Estimates, from a fitted model

Datasheet — Al1.48Pd2.52
ML-estimated modulus of rigidity ........ 51 GPa
Datasheet — Nd3S2
ML-estimated modulus of rigidity ........ 33.2 GPa